Machine-learning estimates, not calculations

Q: What does surrogate r²SCAN+rVV10 give for Zr5Ge3(0001) (P63/mcm) on Co2AlSi2(0001) (P-3m1)?
A: The work of separation per unit area is 3.6 J/m^2.